Surrogate-model predictions for real and hypothetical materials (not simulated directly).

MoS₂ monolayer/VSe₂ interface | ML-r2SCAN+rVV10 | unrelaxed work of adhesion 0.31 J/m2